Estimates, from a fitted model

For each compound: ML-estimated enthalpy of formation ΔH_f [eV/atom]; ML-estimated Debye temperature θ_D [K]
Ag0.5525K0.0975Bi0.45Cl2: -0.96, 150
ScPd2: -0.84, 290
NLi4Al(WO4)2: -2.34, 450
NaBiCl4: -1.36, 160
ZnSi: 0.01, 410
CoBr: -0.48, 170
Yb3Te4: -1.56, 170
Al5Zn2CrS11: -1.23, 400
RhBr3: -0.59, 160
Cd2N6: 0.53, 240
Eu2S3: -2.18, 260
rhombohedral Pb2GeO4 (R-3): -1.52, 220
AgAsF6: -2.02, 180
TaAu: -0.13, 260
rhombohedral Rb4CaCl6 (R-3c): -2.42, 190
HfSeO5 (C2/c): -2.07, 350
Ag2GeO3: -1.01, 230
Rb4SrMo3O12: -2.34, 240
Si0.2Ge0.8O2: -2.20, 420
TiSnRh2: -0.78, 340
NaZnN: -0.23, 460
Ho3O4: -3.88, 380
ScGe3: -0.48, 370
Mg4Al2Mo3O16: -2.65, 480